# Approximate values from a learned model for materials that may not exist

[ML-r²SCAN+U] AgMgSbF6 in C2, #5: Θ_D from the first moment of the phonon DOS = 462 K
[ML-r2SCAN] NaSiNbO5 in P2_1/c, #14: vibrational Helmholtz energy A_vib at 600 K = -26 meV/atom
[ML-r²SCAN shifted to the HSE06 gap] ThAs2O7 in Pa-3: RI at 589 nm = 1.62
[ML-r2SCAN] TiAg7Pb3Cl12F5 in I41/amd: effective mass of holes in the a–b plane = 2.56 m_0
[ML-r²SCAN+SOC] Li3Sr2B6O12F in Pna2_1, #33: hole-band spin splitting = 0.03 meV
[ML-r2SCAN] Y4Ga3Cu3Ni8Pd2 in R-3, #148: plasmonic figure of merit −ε′/ε″ at 633 nm = 0.36
[ML-r2SCAN] Co2Cs2F7 in C2/m: ΔE to next CB (same spin) = 0.30 eV
[ML-r2SCAN] V3Cr2Zn in P321, #150: figure of merit ρ_0λ = 15.4 ×10⁻¹⁶ Ω m²
[ML-r²SCAN+rVV10 with HSE06 band edges] NaCl(110)/LiTaO3(11-20) heterointerface: conduction band lineup (NaCl measured from LiTaO3) = 1.36 eV
[ML-r2SCAN] HfIrPtZn in C2/m, #12: lowest unscreened intraband plasma energy over electric-field directions = 3.09 eV
[ML-r²SCAN+rVV10 shifted to the HSE06 gap] NaHfTe2F in P2_1/m, #11: n(0) = 2.83
[ML-r2SCAN] CoPtGe2 in P-3m1, #164: ħω_p,min = 4.58 eV